{"formula": "ordered MgTe0.25Se0.75", "sg": "No. 25", "xc": "ML-r2SCAN", "electronic permittivity by r2SCAN": 4.52}
{"formula": "BaSi2", "sg": "P-3m1", "case": "(01-11) surface", "xc": "ML-BEEF-vdW, on RPBE's structures", "adsorption energy of H by BEEF-vdW [eV]": -0.30}
{"formula": "Ce1 O5 V2(110) slab", "sg": "No. 55", "xc": "ML-r2SCAN", "work function [eV]": 3.46}
{"formula": "Bi2 Ca1 Ni2 Sb1 Zr2", "sg": "No. 156", "xc": "ML-r2SCAN", "energy of formation [eV per atom]": -0.67}
{"formula": "LiInGe", "sg": "F-43m", "xc": "ML-r2SCAN", "mean electron mass [electron masses]": 0.128}
{"formula": "Fe2PbCr2O8", "sg": "P212121", "xc": "ML-r2SCAN", "hole mass [m_e]": 7.5}
{"formula": "Ca3 La1 Te2", "sg": "No. 12", "xc": "ML-r2SCAN+rVV10", "plasma frequency [eV]": 1.52}
{"formula": "Be6 Hf2 Pd16 Pt6 Y3", "sg": "No. 164", "xc": "ML-r2SCAN", "estimated band gap [eV]": 0.00}
{"formula": "a-Al2O3 covered by crystalline Mo3Ta", "xc": "ML-r2SCAN", "remark": "a learned potential made the glass; this method failed a lab check", "effective work function [eV]": 4.19}
{"formula": "Cu5 Ga1 Y6(101) slab", "sg": "No. 65", "xc": "ML-r2SCAN", "surface energy [J/m²]": 1.25}
{"formula": "Au1 O2 Rb1 Tl2", "sg": "No. 187", "xc": "ML-r2SCAN+rVV10", "mean electron mass [electron masses]": 0.41}
{"formula": "non-crystalline Ge–Si–Se (25 at.% Ge, 11 at.% Si and 64 at.% Se)", "xc": "ML-r2SCAN+D3", "remark": "a learned potential made the glass", "estimated gap without tail states [eV]": 1.76}
{"formula": "non-crystalline Ge–Sb–S (19 at.% Ge, 23 at.% Sb and 58 at.% S)", "xc": "ML-r2SCAN+D3", "remark": "a learned potential made the glass", "formation energy [eV/atom]": -0.21}
{"formula": "Au1 Ba6 N1 Pt2(3-1-21) slab", "sg": "No. 146", "xc": "ML-RPBE", "adsorption energy of N by RPBE [eV]": 0.16}
{"formula": "Y2Fe3Os", "sg": "P63/mmc", "case": "(21-30) surface", "xc": "ML-r2SCAN", "surface energy [J/m²]": 1.76}
{"formula": "AuIn2 on Si(110), with segregated Pd", "xc": "ML-r2SCAN with HSE06 band edges", "remark": "this method failed a lab check", "electron barrier [eV]": 0.70}